Estimates, from a fitted model

Each compound, then its ML-estimated average volume per atom [Å³]
Bi10Hg19Br18: 30.7
Ru0.094Fe4.606Mg0.22Si3O12: 10.58
InSm3Te6: 31.8
CuHgW2O6: 13.28
Fe(MoO2)2: 11.46
Te2W3Br12O6: 26.2
Na2K4SeO6: 16.94
Na2Se2O7: 14.05